1. NaTaSiO5 (C2/c), (130) surface, from the bulk band edges: ML-r2SCAN+rVV10 ionization potential 7.99 eV
2. Hf2Ni on c-BN(110): ML-r2SCAN with HSE06 band edges (remark: this method failed a lab check) electron barrier 3.25 eV
3. amorphous Al76Si21Sc3 oxynitride with 65% N: ML-r2SCAN+rVV10 (remark: a learned potential made the glass) formation energy -1.92 eV/atom
4. amorphous Ni79Y21 oxide: ML-r²SCAN (remark: a learned potential made the glass) static dielectric constant 14.4
5. Zn2P2S7 (C2), F on S's site: ML-HSE (remark: further charges may be stable) transition level above valence band (+1/0) 1.57 eV
6. Cs3NiO3 (C2/m): ML-GW (G0W0 from r2SCAN) predicted band gap 2.57 eV
7. AlP(001) covered by LaH2: ML-r2SCAN with HSE06 band edges (remark: this method failed a lab check) electron barrier 0.24 eV
8. InAlAs (75% In)/Hg0.3125Zn0.6875Se0.375Te0.625, pseudomorphic on Zn0.125Cd0.875Se(001): ML-HSE06 + SOC (remark: this method failed a lab check) electron barrier from the first layer into the second 0.24 eV
9. amorphous Si73Al16Ir11 oxide: ML-r2SCAN+rVV10 (remark: a learned potential made the glass) density 2.79 g/cm³
10. hexagonal MoS2(0001)/Cu2GeSe3(010) heterostructure: ML-r2SCAN+rVV10 with HSE06 band edges valence offset (film less substrate) -0.26 eV
11. SmIO5 (111) surface (C2/c): ML-r2SCAN+rVV10 surface energy 0.99 J/m2
12. amorphous B83Y17 oxide: ML-r2SCAN+rVV10 (remark: a learned potential made the glass) density 2.77 g/cm³